1. Pnma SrGd2O4(001) on Fm-3m Mg2Sn(110), fit 3: ML-r2SCAN+rVV10 shortest interfacial contact distance 2.0 angstrom
2. MgS (100) on a CdAs2 (110) substrate: ML-r2SCAN+rVV10 shortest interfacial contact distance 2.7 angstrom
3. BaTe3 (100) on an Ag3AsS3 (11-20) substrate: ML-r2SCAN+rVV10 shortest interfacial contact distance 2.7 angstrom
4. Mo3Ga (110) on a KI (110) substrate, coincidence cell 3: ML-r2SCAN+rVV10 shortest interfacial contact distance 2.9 angstrom
5. Pt3Ge (112) on an ErSb (100) substrate: ML-r2SCAN+rVV10 shortest interfacial contact distance 2.6 angstrom
6. TmMg (110) on a hexagonal Si3N4 (10-10) substrate: ML-r2SCAN+rVV10 shortest interfacial contact distance 2.2 angstrom
7. BiCuS2 (001) on a LaSF (001) substrate, coincidence cell 2: ML-r2SCAN+rVV10 shortest interfacial contact distance 2.4 angstrom
8. ScAl3 (100) on a ZnWO4 (010) substrate: ML-r2SCAN+rVV10 shortest interfacial contact distance 2.0 angstrom
9. Ni3Ge (110) on a MgGeN2 (100) substrate: ML-r2SCAN+rVV10 shortest interfacial contact distance 1.9 angstrom
10. NaI (100) on a La2Zr2O7 (110) substrate: ML-r2SCAN+rVV10 shortest interfacial contact distance 2.3 angstrom
11. GaSb (110) on a BiTaO4 (100) substrate, coincidence cell 2: ML-r2SCAN+rVV10 shortest interfacial contact distance 1.9 angstrom
12. TiS3 (001) on a trigonal SiO2 (10-11) substrate, coincidence cell 3: ML-r2SCAN+rVV10 shortest interfacial contact distance 1.9 angstrom